Rough figures, taken from calculations and perturbed at random

Crystal & Space group & System & Theory & Binding energy of the complex formed via C_O(-1) + Y_Hf(-1) → C_O–Y_Hf(-2) [eV] \\
\hline
polar orthorhombic HfO2 & Pca21 & nearest-neighbour pair of the C-on-O substitution and the Y_Hf substitutional defect & approximate HSE06 & -0.24 \\